Estimates, from a fitted model

Each compound, then its ML-estimated elastic constant C13 [GPa]
Nb5SiB2, 130
P63/mmc Si3Sn, 50
Fe0.98V0.02F2, 90
NiBr0.05F1.95, 80
Mn3.8Sn0.2, 46
P-3m1 CaH2Zr2, 43
Sr0.9Ba0.1BrF, 36
LiAg(SN)2, 15
AlVO4 (aluminium orthovanadate), 90
Cr5Ge3, 33
EuCrTeO6, 100
P63/mmc Cd0.25In0.75, 37
F3Zr4, 80
LiLu0.02Y0.98F4, 55
YHf2Cu2, 80
O5ReSc2, 140
H2O2Sr, 10
Sc0.05Ta0.95, 150
Co29Gd3In10Si4, 90
F2, 2.7
S10Si3Zr2, 11
C2GeNi5, 160
Ge2La2Te5, 30